- C<sub>16</sub>H<sub>12</sub>ClBrO<sub>3</sub> (P1): ML-r²SCAN+rVV10 shifted to the HSE06 gap predicted onset above band gap 0.048 eV
- Cl6 Cr1 Cs2 K1 (Fm-3m): ML-r²SCAN+U+rVV10 shifted to the HSE06 gap predicted onset above band gap 0.250 eV
- F3 Mg1 V1 (Pm-3m): ML-r²SCAN+U shifted to the HSE06 gap predicted onset above band gap 1.383 eV
- BaCdCaMoO6 (F-43m): ML-r²SCAN shifted to the HSE06 gap predicted onset above band gap 0.241 eV
- Al1 Li1 Mg1 P2 (P2<sub>1</sub>/c): ML-r²SCAN shifted to the HSE06 gap predicted onset above band gap 0.801 eV
- CsH2Br3 (C2/c): ML-r²SCAN shifted to the HSE06 gap + spin-orbit coupling predicted onset above band gap 0.111 eV
- K3 Li1 Mg1 P14 (Pbcn): ML-r²SCAN shifted to the HSE06 gap predicted onset above band gap 0.146 eV
- K2Ti2O5 (C2/m): ML-r²SCAN shifted to the HSE06 gap predicted onset above band gap 0.089 eV
- KGeI3 (P21/c): ML-r²SCAN+rVV10 shifted to the HSE06 gap predicted onset above band gap 0.095 eV
- I4 Mn1 Sr1 (C2/m): ML-r²SCAN+U+rVV10 shifted to the HSE06 gap predicted onset above band gap 0.436 eV
- Na3ScF6 (Fm-3m): ML-r²SCAN shifted to the HSE06 gap predicted onset above band gap 0.141 eV
- Na6NiF8 (I4/mmm): ML-r²SCAN shifted to the HSE06 gap predicted onset above band gap 0.539 eV
- Bi3 Cl3 Li4 Ni3 O22 (Pbcm): ML-r²SCAN shifted to the HSE06 gap predicted onset above band gap 0.234 eV
- Bi2Au5Br21 (P-1): ML-r²SCAN shifted to the HSE06 gap predicted onset above band gap 0.120 eV
- Cr1 F6 Ge1 Mo1 (P312): ML-r²SCAN+U shifted to the HSE06 gap predicted onset above band gap 0.170 eV
- Cd1 F16 Li4 Sb2 Sn1 (P-1): ML-r²SCAN shifted to the HSE06 gap predicted onset above band gap 0.129 eV